Estimates, from a fitted model

ML-estimated volume per atom [Å^3]
orthorhombic SbAs$_2$N$_3$SCl$_{10}$ [Pnma] = 26.4
KCeGeS4 = 26.0
Zr$_{0.8}$Sc$_{0.2}$O$_{1.9009}$ = 11.61
PdAs$_3$ = 19.40
Sr$_{0.8}$Ca$_{0.2}$CO$_3$ = 12.69
K$_2$Nb$_3$F$_9$ = 15.09
NaCeTa$_4$TiO$_{14}$ = 12.43
Ca$_2$NaReO$_6$ = 12.36
Ba$_2$Mn$_2$S$_2$OF$_2$ = 18.74
PrPtSb = 24.1
MnH8C5NF3O = 9.83
Rb$_3$LiMnV$_4$O$_{13}$ = 16.16
RbTaPTe$_6$ = 34.2
Ba4Zr3PtSe12 [P-1] = 27.4
Na2Mn4Mo4H14O9 = 9.74
KLaTa$_2$O$_7$ = 14.63
S$_8$Te$_3$Zr = 25.6
Ge$_2$HoK$_3$O$_7$ = 16.42
Si4H7P2O6NW2 = 12.79
YBiPt$_2$O$_6$ = 13.12
K$_2$Ir$_{0.97}$Sn$_{0.03}$Br$_6$ = 30.4
YCdOS = 18.37
Cs0.3Rb0.7BrF6 = 16.87
C$_{10}$H$_6$F$_3$NO$_2$P = 10.97